Estimates for ideal, clean interfaces

CaMg2Sb2(0001) [P-3m1] grown on Li2PdO2(001) [Immm] was studied in surrogate r2SCAN+rVV10, where its work of separation W_sep equals 0.82 J/m².